Task: estimate the ML-r2SCAN with HSE06 band edges result for interstitial Y in BeSnAsP (I212121) (in the growth that favours it most) (remark: further charges may be stable).
Answer: energy of defect formation with the Fermi level at the gap centre 4.07 eV

Task: estimate the ML-r2SCAN with HSE06 band edges result for a Tm atom occupying a Ca lattice site in CaSiO₃ (C2/c) (optimal growth conditions for forming the defect) (remark: further charges may be stable).
Answer: energy of defect formation with the Fermi level at the gap centre -0.87 eV

Task: estimate the ML-r2SCAN with HSE06 band edges result for the H interstitial in WO₂ (P4₁2₁2) (optimal growth conditions for forming the defect) (remark: further charges may be stable).
Answer: energy of defect formation with the Fermi level at the gap centre 1.21 eV

Task: estimate the ML-r2SCAN+rVV10 with HSE06 band edges result for Se on S's site in Ba2P2S6 (P21/c) (in the growth that favours it most) (remark: further charges may be stable).
Answer: energy of defect formation with the Fermi level at the gap centre -0.01 eV

Q: What does ML-r2SCAN with HSE06 band edges give for an Al atom occupying a Sc lattice site in Ba₃Sc₄O₉ (R-3m) (optimal growth conditions for forming the defect) (remark: further charges may be stable)?
A: The energy of defect formation with the Fermi level at the gap centre is 0.49 eV.

Q: What does ML-r2SCAN with HSE06 band edges give for Al on Be's site in Cu2BeSnSe4 (I-4) (in the growth that favours it most) (remark: further charges may be stable)?
A: The energy of defect formation with the Fermi level at the gap centre is 0.30 eV.

Q: What does ML-r2SCAN+rVV10 with HSE06 band edges give for interstitial S in CsSc2CuGe3S9 (P-1) (in the growth that favours it most) (remark: further charges may be stable)?
A: The energy of defect formation with the Fermi level at the gap centre is 1.15 eV.

Task: estimate the ML-r2SCAN with HSE06 band edges result for a missing Nb atom in Nb₂O₅ (C2/m) (optimal growth conditions for forming the defect) (remark: further charges may be stable).
Answer: energy of defect formation with the Fermi level at the gap centre 5.03 eV

Q: What does ML-r2SCAN+rVV10 with HSE06 band edges give for a Mg atom occupying an In lattice site in InAlSb₂ (P-4m2) (optimal growth conditions for forming the defect) (remark: further charges may be stable)?
A: The energy of defect formation with the Fermi level at the gap centre is 0.11 eV.

Q: What does ML-r2SCAN with HSE06 band edges give for a W antisite on the Bi site in γ-Bi₂WO₆ (optimal growth conditions for forming the defect) (remark: further charges may be stable)?
A: The energy of defect formation with the Fermi level at the gap centre is -0.37 eV.

Q: What does ML-r2SCAN with HSE06 band edges give for a Se atom occupying a P lattice site in RhP₂ (P2₁/c) (optimal growth conditions for forming the defect) (remark: further charges may be stable)?
A: The energy of defect formation with the Fermi level at the gap centre is 0.42 eV.

Q: What does ML-r2SCAN with HSE06 band edges give for an As antisite on the Si site in Al₇Si₄As₇ (P3m1) (optimal growth conditions for forming the defect) (remark: further charges may be stable)?
A: The energy of defect formation with the Fermi level at the gap centre is 0.51 eV.

Q: What does ML-r2SCAN with HSE06 band edges give for a Tb atom occupying a Mg lattice site in Ca₃Mg₂As₂S₂ (C2/m) (optimal growth conditions for forming the defect) (remark: further charges may be stable)?
A: The energy of defect formation with the Fermi level at the gap centre is 0.75 eV.

Task: estimate the ML-r2SCAN+rVV10 with HSE06 band edges result for the Si self-interstitial in ScSiTe₃ (R-3) (optimal growth conditions for forming the defect) (remark: further charges may be stable).
Answer: energy of defect formation with the Fermi level at the gap centre 1.87 eV

Q: What does an ML model of the study of a defect (r2SCAN, against HSE06's band edges) give for interstitial B in ZnSnO3 (R3c) (remark: further charges may be stable)?
A: The defect formation energy (DFE) with E_F at the center of the band gap, under defect-favoring growth conditions is -1.35 eV.

Task: estimate the ML model of the study of a defect (r2SCAN, against HSE06's band edges) result for an In atom occupying an Ag lattice site in Ag₃Cu₃P₂S₈ (P1) (remark: further charges may be stable).
Answer: defect formation energy (DFE) with E_F at the center of the band gap, under defect-favoring growth conditions 2.07 eV

Task: estimate the ML-r2SCAN with HSE06 band edges result for a Fe antisite on the Ca site in Ca₂Fe₂O₅ (Fmmm) (optimal growth conditions for forming the defect) (remark: further charges may be stable).
Answer: energy of defect formation with the Fermi level at the gap centre 0.92 eV

Task: estimate the ML-r2SCAN with HSE06 band edges result for a Mg antisite on the Hg site in Mg₂HgS₃ (Fdd2) (optimal growth conditions for forming the defect) (remark: further charges may be stable).
Answer: energy of defect formation with the Fermi level at the gap centre -0.08 eV

Task: estimate the ML-r2SCAN+rVV10 with HSE06 band edges result for an As atom occupying a W lattice site in WSe₂ (P6₃/mmc) (optimal growth conditions for forming the defect) (remark: further charges may be stable).
Answer: energy of defect formation with the Fermi level at the gap centre 2.95 eV

Q: What does ML-r2SCAN with HSE06 band edges give for Zn vacancy in BaMg3Zn8SiS14 (P3m1) (in the growth that favours it most) (remark: further charges may be stable)?
A: The energy of defect formation with the Fermi level at the gap centre is 0.82 eV.

Task: estimate the ML-r2SCAN with HSE06 band edges result for a Sn atom occupying an In lattice site in InSbO₄ (P2₁/c) (optimal growth conditions for forming the defect) (remark: further charges may be stable).
Answer: energy of defect formation with the Fermi level at the gap centre -1.37 eV

Task: estimate the ML-r2SCAN with HSE06 band edges result for a Li atom occupying a Fr lattice site in FrPtIO₆ (P312) (optimal growth conditions for forming the defect) (remark: further charges may be stable).
Answer: energy of defect formation with the Fermi level at the gap centre 1.60 eV

Task: estimate the ML-r2SCAN+rVV10 with HSE06 band edges result for a Nb atom occupying an As lattice site in Cs₅SiBiAs₂ (P2₁/m) (optimal growth conditions for forming the defect) (remark: further charges may be stable).
Answer: energy of defect formation with the Fermi level at the gap centre 3.32 eV

Q: What does an ML model of the study of a defect (r2SCAN, against HSE06's band edges) give for interstitial H in Ag3TaS3Se (R3m) (remark: further charges may be stable)?
A: The defect formation energy (DFE) with E_F at the center of the band gap, under defect-favoring growth conditions is 2.23 eV.

Task: estimate the ML-r2SCAN with HSE06 band edges result for K on Ba's site in BaMg4O5 (I-4) (in the growth that favours it most) (remark: further charges may be stable).
Answer: energy of defect formation with the Fermi level at the gap centre -0.30 eV

Task: estimate the ML model of the study of a defect (r2SCAN+rVV10, against HSE06's band edges) result for the H interstitial in In₃GaSb₄ (P-43m) (remark: further charges may be stable).
Answer: defect formation energy (DFE) with E_F at the center of the band gap, under defect-favoring growth conditions 1.73 eV

Task: estimate the ML-r2SCAN+rVV10 with HSE06 band edges result for an Al atom occupying a Zn lattice site in ZnSnSbAs (Cc) (optimal growth conditions for forming the defect) (remark: further charges may be stable).
Answer: energy of defect formation with the Fermi level at the gap centre 0.49 eV

Task: estimate the ML-r2SCAN with HSE06 band edges result for the Mg self-interstitial in Mg₆GeO₈ (Fm-3m) (optimal growth conditions for forming the defect) (remark: further charges may be stable).
Answer: energy of defect formation with the Fermi level at the gap centre 0.14 eV

Task: estimate the ML-r2SCAN with HSE06 band edges result for a Cr atom occupying an Er lattice site in xenotime ErPO₄ (optimal growth conditions for forming the defect) (remark: further charges may be stable).
Answer: energy of defect formation with the Fermi level at the gap centre 0.66 eV

Q: What does ML-r2SCAN with HSE06 band edges give for the Cu interstitial in RbAu₂F₇ (C2/c) (optimal growth conditions for forming the defect) (remark: further charges may be stable)?
A: The energy of defect formation with the Fermi level at the gap centre is 1.36 eV.

Q: What does ML-r2SCAN with HSE06 band edges give for an As atom occupying a Si lattice site in Y₂Si₂O₇ (C2/m) (optimal growth conditions for forming the defect) (remark: further charges may be stable)?
A: The energy of defect formation with the Fermi level at the gap centre is 1.14 eV.

Q: What does ML-r2SCAN with HSE06 band edges give for Ge on As's site in KAsF6 (R-3m) (in the growth that favours it most) (remark: further charges may be stable)?
A: The energy of defect formation with the Fermi level at the gap centre is -0.04 eV.